ML-r²SCAN+rVV10 predicts that Hg3Cu4AmFr2As3Cl9 in P4/mmm, No. 123 has a mass per unit volume of 5.98 g/cm³.
ML-DFT (r2SCAN) predicts that ScHo3S4 in Cmmm, No. 65 has an interband ε2 at 1.5 eV of 1.52.
ML-r²SCAN+U+rVV10 predicts that AmAgRbCl6 in P312, No. 149 has an effective mass of holes in the a–b plane of 9.2 m_0.
ML-DFT (r2SCAN) gives Ti6CIn in R-3m a solar absorptivity of the opaque material of 46.0 %.